Machine-learning estimates, not calculations

D8m W$_5$Si$_3$(100) on a tetragonal CuBSe$_2$(110) substrate / estimated r2SCAN+rVV10 (remark: this method failed a lab check: work of separation) / W$_{sep}$: 1.4 J m⁻²
cubic ZrRh$_3$(110) on an orthorhombic Sr$_3$As$_4$(010) substrate / estimated r2SCAN+rVV10 (remark: this method failed a lab check: work of separation) / W$_{sep}$: 2.7 J m⁻²
Pm-3m CoGa(111) on P42/mnm RuO2(101) / estimated r2SCAN+rVV10 / W$_{sep}$: 2.8 J m⁻²
TaN(11$\bar{2}$0) [P$\bar{6}$m2] on an orthorhombic Ti$_9$Se$_2$(010) substrate / estimated r2SCAN+rVV10 / W$_{sep}$: 3.1 J m⁻²
Pnma Sb2S3(101) on P4/nmm BiOCl(001) / estimated r2SCAN+rVV10 / W$_{sep}$: 0.2 J m⁻²
columbite-type MgNb$_2$O$_6$(100) on a palmierite-type Ba$_3$V$_2$O$_8$(0001) substrate / estimated r2SCAN+rVV10 / W$_{sep}$: 1.6 J m⁻²
tetragonal FePd(001) on a cubic SrN$_2$O$_6$(100) substrate / estimated r2SCAN+rVV10 (remark: this method failed a lab check: work of separation) / W$_{sep}$: 3.8 J m⁻²
Pbcn Mo2C(010) on Fm-3m Yb(110) / estimated r2SCAN+rVV10 / W$_{sep}$: 2.7 J m⁻²
Pb(001) on a LaInO$_3$(100) (orthorhombic perovskite structure) substrate / estimated r2SCAN+rVV10 (remark: this method failed a lab check: a work of adhesion's change between two substrates) / W$_{sep}$: 0.6 J m⁻²
BaNiO3(10-10) with a tetragonal MoO2(101) overlayer / estimated r2SCAN+rVV10 (remark: this method failed a lab check: work of separation) / W$_{sep}$: 1.3 J m⁻²
tetragonal MoO$_2$(101) on a hexagonal WC(11$\bar{2}$0) substrate / estimated r2SCAN+rVV10 / W$_{sep}$: 4 J m⁻²
B1 ErAs(100) on a B2 HoHg(100) substrate / estimated r2SCAN+rVV10 / W$_{sep}$: 2 J m⁻²
Mg(0001) on a Mo$_2$N(001) (anti-anatase structure) substrate / estimated r2SCAN+rVV10 (remark: this method has passed no lab check, and failed one on pairs that react) / W$_{sep}$: 2.4 J m⁻²
K2NiF4-type Ba$_2$ZrS$_4$(001) on a tetragonal Zr$_3$GeO$_8$(001) substrate / estimated r2SCAN+rVV10 / W$_{sep}$: 0.9 J m⁻²
monoclinic Ti$_8$Se$_3$(001) on a trigonal BeF$_2$(10$\bar{1}$1) substrate / estimated r2SCAN+rVV10 (remark: this method failed a lab check: work of separation) / W$_{sep}$: 1.1 J m⁻²
Fm-3m Cu(100) on Fm-3m ScSe(100) / estimated r2SCAN+rVV10 / W$_{sep}$: 1.4 J m⁻²